Source of all values: a machine-learned model estimating the named method's output, not calculations or measurements. Some random noise has been added.

Within the estimated r2SCAN approximation, the bulk-to-interface segregation energy for the vanadium interstitial at the interface that Si(110) forms with Nb2Se3 (remark: an idealized interface) takes the value -1.9 eV.
Within the estimated HSE06 approximation, the neutral-state binding energy for Cd at a site normally held by Ge and the Cu_i defect side by side in SiGe takes the value 1.3 eV.
With exchange and correlation described by estimated HSE06, the capture energy (drop in energy on adding one neutral interstitial to the neutral cluster) for the vacancy-centred Ge4V cluster in Si (Fd-3m) after capturing one S atom in an interstitial position is 4.2 eV.
Entry for Pt(001) deposited over Zr impurities at 1.4e15 cm⁻² on α-cristobalite-type SiO2(111) (remark: not checked against measurements): estimated r2SCAN relaxed interfacial work of separation = 1.54 J/m².
Entry for Ce(111) on TiSi2(111) (C54 structure) with a sheet density of 1.2e15 P atoms per cm² trapped beneath the film (remark: not checked against measurements): estimated r2SCAN work of separation after relaxation = 0.33 J/m².
